Rough figures, taken from calculations and perturbed at random.

The approximate HSE06+SOC functional places the electron injection barrier shift for the phosphorus impurity occupying silicon site 1 in plane 4, surrounded by 4 Si, at an amorphous Hf0.50Si0.50 contact on silicon (sample 3) at about -0.43 eV.
Method: approximate r2SCAN (VASP, relaxed, spin orbit: False); property: electron injection barrier shift; structure: the indium impurity in a cavity of the amorphous Ti0.50Si0.50 overlayer at its contact with the silicon substrate (site 2, neighbouring 1 Ti and 6 Si, sample 4); value: about 0.22 eV.
The approximate r2SCAN (VASP, relaxed, force limit: 0.01) number for the electron injection barrier shift of the As_Ge substitutional defect with 4 Ti, 1 Ge and 1 Si neighbours in the a-Ti0.62(Si,Ge)0.38 contact layer on Si0.5Ge0.5 (site 2 of sample 2) is -0.06 eV.
If you need the electron injection barrier shift for Sb for Si in plane 4 (site 1, with 3 Ge and 1 Si as neighbours) at a contact of amorphous Ti0.50(Si,Ge)0.50 on Si0.5Ge0.5, sample 9, approximate r2SCAN (VASP, relaxed, spin orbit: False) gives -0.68 eV.
The approximate HSE06 (Ansatz, unrelaxed) value of the electron injection barrier shift for the As-on-Si substitution with 7 Ti and 1 Si neighbours in the film of the a-Ti0.50Si0.50-on-Si contact (site 5, sample 4) is about 0.0 eV.
In this work, the electron injection barrier shift for substitutional Sb on Si site 1 (3 Ge and 1 Si neighbors) in layer 3 of the a-Ti0.50(Si,Ge)0.50/Si0.5Ge0.5 interface (sample 7) at the approximate r2SCAN (VASP, relaxed, k points: 4, spin orbit: False) level is about -0.77 eV.
Question: For the boron impurity occupying silicon site 1 in plane 2, surrounded by 4 Si, at an amorphous Zr0.50Si0.50 contact on silicon (sample 3), what is the electron injection barrier shift in approximate r2SCAN (VASP, relaxed, k points: 4)? Answer: 0.3 eV.
The approximate r2SCAN (Ansatz, on VASP's structure, k points: 3) functional places the electron injection barrier shift for the sulfur dopant replacing germanium at site 7 of plane 1, next to 3 Ti, 2 Ge and 1 Si atoms, in an amorphous Ti0.50(Si,Ge)0.50 contact to Si0.5Ge0.5 (wide sample 3) at 0.1 eV.
In the case of a substitutional gallium dopant at the a-Ti0.50(Si,Ge)0.50-on-Si0.5Ge0.5 contact (wide sample 3, atomic layer 5, Si site 3, neighbouring atoms: 1 Ge and 3 Si), the electron injection barrier shift from approximate r2SCAN (VASP, relaxed) is about 0.34 eV.
Result for the Al_Si defect coordinated to 3 Co and 4 Si at site 2 in plane 1 of Si/a-Co0.50Si0.50 junction sample 1, approximate HSE06+SOC level, electron injection barrier shift: about 0.18 eV.
The approximate r2SCAN (Ansatz, unrelaxed, k points: 4) number for the electron injection barrier shift of the boron impurity occupying silicon site 4 in plane 4, surrounded by 4 Si, at an amorphous Ti0.33Si0.67 contact on silicon (sample 4) is 0.7 eV.
Turning to the boron impurity occupying silicon site 2 in plane 5, surrounded by 4 Si, at an amorphous Ti0.50Si0.50 contact on silicon (sample 10), the approximate r2SCAN (VASP, unrelaxed, k points: 4) electron injection barrier shift amounts to 1.10 eV.
The approximate HSE06+SOC value of the electron injection barrier shift for the B_Si defect coordinated to 3 Co and 4 Si at site 2 in plane 1 of Si/a-Co0.50Si0.50 junction sample 1 is about -0.1 eV.
